Estimates for ideal, clean interfaces

ML-predicted r2SCAN+rVV10 run on BaAg5(11-21)/TaSe3(001) finished: separation work = 1.15 J/m2
ML-predicted r2SCAN+rVV10 run on VB(010)/rhombohedral GeTe(11-20) (remark: this method failed a lab check: work of separation) finished: separation work = 3.39 J/m2